Learned estimates of DFT results for real and hypothetical materials (not calculations):

Compound; Space group; Case; Theory; Remark; Result
amorphous SiAlOxNy (Si:Al = 57:43, O:N = 61:39); -; -; an ML model of a learned potential; -; ρ 2.8 g/cm^3
R-3m PdCoO2(01-12) on Pnma Sr2Si(001); -; -; ML-r2SCAN+rVV10; this method failed a lab check; work of interfacial separation 1.9 J m-2
Hg3MgTe4; P-43m; Te-on-Hg antisite (Te(Hg)), in the growth limit that most favours this defect; ML-r2SCAN+rVV10 with HSE06 band edges; further charges may be stable; energy of defect formation with the Fermi level at the gap centre 1.4 eV
a-Ga0.6Y0.4O1.5/germanium stack; -; -; ML-r2SCAN with hybrid band edges; "a learned potential made the glass; this method failed a lab check"; conduction band offset (Ga0.6Y0.4O1.5 minus Ge) 1.4 eV
InGaO3; R-3; Ge on In's site; ML-DD-RSH-CAM; further charges may be stable; ε(0/+1) − Ev 4.5 eV
P-3c1 Mg4Nb2O9(0001) on F-43m GaSb(110); -; -; ML-r2SCAN+rVV10; this method failed a lab check; work of interfacial separation 0.3 J m-2
NH4PO2F2; Pnma; -; ML-r2SCAN+rVV10; -; effective hole mass 8 m_0
(20-1)-oriented Ba2GeSe3 surface; C2/c; -; ML-RPBE; -; CO adsorption energy (RPBE) -0.1 eV
P-3m1 TiSe2(0001) on Pnma NiSi(011); -; -; ML-r2SCAN+rVV10; this method failed a lab check; work of interfacial separation 0.9 J m-2
(010)-oriented FeNbO4 surface; P2/c; from the bulk band edges; ML-HSE06; -; VBM depth below vacuum 7.9 eV
ScPdIn2; Cmcm; -; ML-r2SCAN; -; shear elastic modulus 37 GPa
CsAgPbS3; Cmcm; -; ML-r2SCAN+rVV10; -; estimated energy gap 0.0 eV
KNaAl2Te2Se2; C2/c; -; ML-r2SCAN+rVV10; -; incompressibility 22 GPa
PbTh6HfO16; R-3m; -; ML-r2SCAN; -; ion-clamped dielectric constant (r²SCAN) 4.8
Sr2BeSe3; P-3m1; 300 K; ML-r2SCAN+rVV10; -; lattice thermal conductivity without isotope scattering 2.6 W m⁻¹ K⁻¹
(011)-oriented NdGa(CO3)2 surface; P-1; from the bulk band edges; ML-r2SCAN+U; 4f levels left out; VBM depth below vacuum 6.8 eV
SnC11F24; P1; -; ML-HSE06; -; estimated energy gap 5.8 eV
Sr5Ta4O15; P-3m1; 300 K; ML-r2SCAN; -; lattice thermal conductivity without isotope scattering 2.9 W m⁻¹ K⁻¹
Ba2PtIrO6; P-3m1; -; ML-r2SCAN; -; plasma frequency 1.0 eV
SrTa2F12; P-1; interstitial F; ML-r2SCAN+rVV10 with HSE06 band edges; further charges may be stable; ε(0/+1) − Ev 1.5 eV
TlGa2AlTe4; P3m1; -; ML-r2SCAN+rVV10; -; shear elastic modulus 14 GPa
Sc2TiO4(CO3); P-1; -; ML-r2SCAN; -; effective hole mass 4 m_0
Al3Si10Sb3; Pmm2; -; ML-HSE06; -; estimated energy gap 0.7 eV
(110)-oriented NbPO5 surface; Pnma; from the bulk band edges; ML-r2SCAN; -; VBM depth below vacuum 9.6 eV
ZrZn2 on 4H-SiC(0001); -; -; ML-r2SCAN; -; areal energy density of the interface 1.0 J m-2
CaSn0.25Zr0.75O3/KNb0.5Ta0.5O3 interface, coherently strained to (001)-oriented GdScO3; -; -; an ML model of a dielectric-dependent hybrid + SOC; this method failed a lab check; VBM of CaZr0.75Sn0.25O3 relative to KTa0.5Nb0.5O3 -0.4 eV
Sr2MgGe2O7 melilite; -; Bi substitutional on Ge (Bi(Ge)), in the growth limit that most favours this defect; ML-r2SCAN with HSE06 band edges; further charges may be stable; energy of defect formation with the Fermi level at the gap centre 1.4 eV
bcc Co; -; single boron impurity atom; ML-r2SCAN; -; heat of solution ΔH_sol from the pure element 0.3 eV
Ba2O4ZrAl3; P-4m2; -; ML-r2SCAN; -; ΔHf -2.3 eV atom⁻¹
Rb2PdNpS4; P2/m; -; ML-r2SCAN+rVV10; -; me* 2.5 m_0
Hg0.125Mg0.875Se0.25Te0.75/ZnTe on ZnTe(001); -; -; ML-HSE06 + SOC; this method failed a lab check; VBM of Hg0.125Mg0.875Se0.25Te0.75 relative to ZnTe -0.5 eV
MnScO3; C2; -; ML-r2SCAN; -; high-frequency dielectric constant ε∞ 5.7